Q: What does ML-r2SCAN meta-GGA give for Ca6N3ClF2 (space group P-3m1, no. 164)?
A: The static dielectric constant ε_0 is 15.

Task: estimate the ML-r²SCAN+U, with HSE06's ε∞ result for SrGdCoMnO6 (space group P1, no. 1).
Answer: static dielectric constant ε_0 23

Q: What does ML-r2SCAN meta-GGA give for Zn2AlO2N (space group Cmc21, no. 36)?
A: The static dielectric constant ε_0 is 8.

Task: estimate the ML-r²SCAN and HSE06 result for SrCrF5 (space group C2/c, no. 15).
Answer: static dielectric constant ε_0 5.5

Q: What does ML-r²SCAN+U and HSE06 give for Pb2VWO6 (space group P21/c, no. 14)?
A: The static dielectric constant ε_0 is 65.

Q: What does ML-PBE0 give for SrClF5 (space group P-1)?
A: The static dielectric constant ε_0 is 6.4.

Task: estimate the ML-r2SCAN meta-GGA result for Li3Mn3Ti2O10 (space group C2/m, no. 12).
Answer: static dielectric constant ε_0 24

Q: What does ML-r2SCAN meta-GGA give for Mn(FeO3)F (space group R3, no. 146)?
A: The static dielectric constant ε_0 is 18.

Task: estimate the ML-r2SCAN meta-GGA result for LiInSe4 (space group P21/m, no. 11).
Answer: static dielectric constant ε_0 19

Q: What does ML-r²SCAN and r²SCAN+rVV10 give for Zn8Te7Se (space group P-3m1, no. 164)?
A: The static dielectric constant ε_0 is 11.

Task: estimate the ML-r2SCAN meta-GGA result for NaBi(CO3)2 (space group P-1).
Answer: static dielectric constant ε_0 16

Q: What does ML-r²SCAN and HSE06 give for magnesium selenide (space group F-43m, no. 216)?
A: The static dielectric constant ε_0 is 6.5.

Q: What does ML-r2SCAN meta-GGA give for RbBiGeO4 (space group P21/m)?
A: The static dielectric constant ε_0 is 12.

Q: What does ML-r2SCAN meta-GGA give for KZn2(ScO3)Br2 (space group R32, no. 155)?
A: The static dielectric constant ε_0 is 8.

Q: What does ML-r2SCAN meta-GGA give for Rb6Si2O7 (space group P21/c, no. 14)?
A: The static dielectric constant ε_0 is 8.

Q: What does ML-r²SCAN and r²SCAN+rVV10 give for C11H10N4 (space group P4/mbm, no. 127)?
A: The static dielectric constant ε_0 is 3.7.

Q: What does ML-r2SCAN meta-GGA give for Fr2In2Si3O10 (space group Fdd2, no. 43)?
A: The static dielectric constant ε_0 is 9.

Task: estimate the ML-r2SCAN meta-GGA result for Sm3SbO7 (space group Cmcm, no. 63).
Answer: static dielectric constant ε_0 26

Task: estimate the ML-r2SCAN meta-GGA result for Na2ZnGe (space group F-43m, no. 216).
Answer: static dielectric constant ε_0 38

Task: estimate the ML-r²SCAN0 result for Na3Mg6Al(PO4)6 (space group R-3c, no. 167).
Answer: static dielectric constant ε_0 8

Task: estimate the ML-r²SCANh result for ScAl2P3 (space group Cc, no. 9).
Answer: static dielectric constant ε_0 11

Task: estimate the ML-r2SCAN meta-GGA result for VCaIrH6 (space group F-43m, no. 216).
Answer: static dielectric constant ε_0 17

Q: What does ML-r2SCAN meta-GGA give for K3Gd2In9PtO20 (space group R-3m)?
A: The static dielectric constant ε_0 is 12.

Task: estimate the ML-r²SCAN and HSE06 result for CaCu3O4 (space group Cmmm, no. 65).
Answer: static dielectric constant ε_0 11